Surrogate-model predictions

ML-predicted r2SCAN+rVV10 run on I-4 Zr3Te(110) on P63/mmc Co(0001) finished: work of separation = 4.1 J/m²
ML-predicted r2SCAN+rVV10 run on β-WP2(010)/tetragonal YSi2(101) interface finished: work of separation = 2.12 J/m²
ML-predicted r2SCAN+rVV10 run on orthorhombic CaZrO3(010)/orthorhombic SrBi2Ta2O9(100) interface finished: work of separation = 1.84 J/m²
ML-predicted r2SCAN+rVV10 run on tetragonal CuAu(110)/hexagonal WB2(0001) interface finished: work of separation = 4.23 J/m²
ML-predicted r2SCAN+rVV10 run on orthorhombic CoAsS(010)/orthorhombic Sr3Sn2O7(100) interface finished: work of separation = 0.66 J/m²
ML-predicted r2SCAN+rVV10 run on Pcca BiGaO3(001) on R-3c NaNO3(10-11) finished: work of separation = 0.52 J/m²
ML-predicted r2SCAN+rVV10 run on C15 MgCu2(110)/fcc Rh(100) interface finished: work of separation = 3.98 J/m²
ML-predicted r2SCAN+rVV10 run on tetragonal Mo2B(101)/orthorhombic HfSi2(001) interface finished: work of separation = 4.13 J/m²
ML-predicted r2SCAN+rVV10 run on fcc Pd(100)/δ-ZnCl2(010) interface (remark: this method failed a lab check: work of separation) finished: work of separation = 1.15 J/m²
ML-predicted r2SCAN+rVV10 run on tetragonal Fe2B(101)/hexagonal CuS(0001) interface finished: work of separation = 2.33 J/m²
ML-predicted r2SCAN+rVV10 run on MoN-terminated δ-MoN-structured MoN(11−20) with a Ni(001) overlayer (remark: this method has passed no lab check, and failed one on pairs that react) finished: work of separation = 3.78 J/m²
ML-predicted r2SCAN+rVV10 run on hexagonal BN(0001)/hexagonal Li3P(10-10) interface finished: work of separation = 0.22 J/m²
ML-predicted r2SCAN+rVV10 run on Fm-3m PbSe(110) on P-4m2 AlInAs2(100) [zincblende (110)] finished: work of separation = 1.02 J/m²
ML-predicted r2SCAN+rVV10 run on cubic Cs2PtCl6(111)/hexagonal MnTe(0001) interface finished: work of separation = 0.18 J/m²
ML-predicted r2SCAN+rVV10 run on cubic Fe3O4(110)/cubic Xe(110) interface (remark: this method failed a lab check: work of separation) finished: work of separation = 0.37 J/m²
ML-predicted r2SCAN+rVV10 run on R-3m RbTbSe2(10-14) on R-3 MgPdF6(0001) finished: work of separation = 1.26 J/m²
ML-predicted r2SCAN+rVV10 run on Pm-3m TiRu(100) on P63/mmc Mg(10-10) finished: work of separation = 3.45 J/m²
ML-predicted r2SCAN+rVV10 run on rhombohedral BaNiF6(11-20)/β-PbF2(111) interface finished: work of separation = 0.6 J/m²
ML-predicted r2SCAN+rVV10 run on β′-TaRu(101)/tetragonal AgGaSe2(101) interface (remark: this method failed a lab check: work of separation) finished: work of separation = 2.04 J/m²
ML-predicted r2SCAN+rVV10 run on P-3m1 Ag2F(01-11) on I4/mcm Ta2Si(101) finished: work of separation = 2.5 J/m²
ML-predicted r2SCAN+rVV10 run on spinel-structured ZnGa2O4(001) with a Ga(010) overlayer (remark: this method failed a lab check: a work of adhesion's change between two substrates) finished: work of separation = 1.34 J/m²
ML-predicted r2SCAN+rVV10 run on orthorhombic Ag2SO4(111)/rock-salt LiF(100) interface finished: work of separation = 0.4 J/m²
ML-predicted r2SCAN+rVV10 run on Pm-3m TiRu(111) on F-43m GaP(111)B (remark: this method failed a lab check: work of separation) finished: work of separation = 3.87 J/m²
ML-predicted r2SCAN+rVV10 run on hexagonal Na3As(0001)/orthorhombic Rb2P3(111) interface finished: work of separation = 0.29 J/m²
ML-predicted r2SCAN+rVV10 run on α-Al(100)/tetragonal AgGaS2(101) interface (remark: this method failed a lab check: work of separation) finished: work of separation = 1.42 J/m²
ML-predicted r2SCAN+rVV10 run on zircon-structured YPO4(100) with a Ce(111) overlayer (remark: this method failed a lab check: a work of adhesion's change between two substrates) finished: work of separation = 1.27 J/m²
ML-predicted r2SCAN+rVV10 run on cubic TmAu(110)/orthorhombic Cu2SnTe3(121) interface finished: work of separation = 1.71 J/m²
ML-predicted r2SCAN+rVV10 run on cubic SrMg(111)/hexagonal Cd(0001) interface finished: work of separation = 1.36 J/m²
ML-predicted r2SCAN+rVV10 run on trigonal Mg3Nb6O11(11-20)/cubic CsAu(110) interface finished: work of separation = 1 J/m²
ML-predicted r2SCAN+rVV10 run on ζ-Fe2N-structured W2C(101) with an In(101) overlayer (remark: this method has passed no lab check, and failed one on pairs that react) finished: work of separation = 2.55 J/m²
ML-predicted r2SCAN+rVV10 run on rhombohedral PdCoO2(01-12)/hexagonal Cr2AlC(10-10) interface finished: work of separation = 2.54 J/m²
ML-predicted r2SCAN+rVV10 run on L10 MnPt(110)/CrB-type TaB(111) interface finished: work of separation = 3.98 J/m²